Output of a DFT surrogate for real and hypothetical materials (not simulated directly)

ScSb/BP(110) | ML-r2SCAN with HSE06 band edges (remark: this method failed a lab check) | electron barrier 1.29 eV
a-Ni0.6Ti0.22B0.18 | ML-DFT (r2SCAN) (remark: a learned potential made the glass) | formation energy -0.32 eV/atom